Estimated by a model fitted to DFT

* β-Ga2O3, interstitial Cl next to interstitial Ni: ML-predicted HSE06 neutral-state association energy 0.58 eV
* 4H-SiC, nearest-neighbor pair of a Cr_i interstitial and a Ti atom occupying a Si site: ML-predicted HSE06 (remark: shallow levels aren't counted) +2/+1 level relative to the VBM 0.95 eV
* zinc-blende GaAs, one Sn atom in place of a host Ga atom as a nearest neighbour of substitutional F on the As site: ML-predicted HSE06 energy gain upon F_As(0) + Sn_Ga(+1) → F_As–Sn_Ga(+1) 0.8 eV
* rhombohedral LaAlO3 (space group R-3c), substitutional Ga on the La sublattice next to Mo in place of one La atom: ML-predicted HSE06 (remark: shallow levels aren't counted) E_C − ε(+2/+1) 2.82 eV
* wurtzite AlN, nearest-neighbor pair of a nitrogen interstitial and a carbon interstitial: estimated HSE06 (remark: shallow levels aren't counted) ε(+3/+1) − E_V 1.1 eV
* ferroelectric orthorhombic HfO2, Na_Hf-W_Hf pair: ML-estimated HSE06 binding energy with the Fermi level at the host's own trapped hole's level 0.04 eV
* rock-salt MgO, complex of In at a Mg site and P on the Mg site: estimated HSE06 binding energy with the Fermi level at mid-gap -0.14 eV
* Sc2O3 (space group Ia-3), Sb migration by the interstitial mechanism, bixbyite, charge +3: estimated r2SCAN migration enthalpy 1.77 eV
* zircon-type ZrSiO4, Br_O substitutional defect directly beside an interstitial H atom: surrogate HSE06 charge-conserving binding energy for Br_O(-1) + H_i(-1) → Br_O–H_i(-2) 0.09 eV
* beta-Si3N4 (space group P63/m), K on Si's site next to Mg on Si's site: ML-estimated HSE06 binding energy (positive if they attract) (K_Si(-1) + Mg_Si(-2) → K_Si–Mg_Si(-3)) -0.02 eV
* bulk 2H-WS2, 0 state of Hf on interstitial sites: estimated r2SCAN diffusion barrier 1.6 eV
* GaP (space group F-43m), vacancy-mediated Na diffusion, zinc-blende, on Ga's site, paired with a vacancy of Ga, charge -5: ML-estimated r2SCAN diffusion barrier 2.15 eV
* alpha-Al2O3 (space group R-3c), first-neighbour pair formed by the W-on-Al substitution and substitutional Zr on the Al site: ML-HSE06 (remark: shallow levels aren't counted) (-2/-3) level measured from the valence band maximum 7.67 eV
* CuAu-type InGaAs2, nearest-neighbour configuration of Sb on the In sublattice and one Zr atom in place of a host In atom, an ordered alloy: ML-predicted HSE06 binding energy (positive if they attract) (between neutral defects) -0.33 eV
* α-quartz SiO2, interstitial Cr atom with substitutional K on the Si site as its nearest neighbour: surrogate HSE06 (remark: shallow levels aren't counted) position of the +2/+1 level above the VBM 0.14 eV
* diamond-cubic Ge (space group Fd-3m), As_Ge-Na_i pair: ML-HSE06 binding energy (positive if they attract) (between neutral defects) 0.11 eV
* wurtzite GaN (space group P63mc), complex of tellurium at a nitrogen site and a Cr_i interstitial: estimated HSE06 neutral binding energy 0.41 eV
* monoclinic ZrO2, complex of one Li atom in place of a host Zr atom and F occupying one O site at nearest-neighbour separation: estimated HSE06 binding energy (positive if they attract) (between neutral defects) 4.83 eV
* rutile TiO2 (space group P42/mnm), In on Ti's site next to interstitial Fe: ML-estimated HSE06 charge-conserving binding energy for In_Ti(-1) + Fe_i(0) → In_Ti–Fe_i(-1) 0.1 eV
* zinc-blende SiGe, pair made of Si-site Ga and Ge-site vanadium, an ordered alloy: ML-estimated HSE06 (remark: shallow levels aren't counted) transition level ε(0/-2) measured from the VBM 0.95 eV
* CaF2 (space group Fm-3m), vacancy-mediated B diffusion, fluorite-type, on Ca's site, paired with a vacancy of Ca, charge -1: surrogate HSE06 activation energy for migration 1.46 eV
* bulk 2H-WSe2, nearest-neighbour configuration of the Be_W substitutional defect and Mo substituting for W: ML-predicted HSE06 (remark: shallow levels aren't counted) transition level for -1/-2 relative to the VBM 0.66 eV
* Si, interstitial vanadium atom paired with an interstitial Cl atom: ML-predicted HSE06 (remark: shallow levels aren't counted) transition level above valence band (+1/0) 0.73 eV
* InGaZnO4 (space group P2/m), Na_Ga-N_i complex, an ordered alloy: ML-estimated HSE06 energy lowering upon pairing, Na_Ga(-2) + N_i(+2) → Na_Ga–N_i(0) 2.38 eV